Neural-network predictions for real and hypothetical materials (not calculations)

compound & space group & theory & Debye temperature [K] \\
\hline
Ru$_{2}$InAl & P4/mmm & ML-DFT-r2SCAN & 433 \\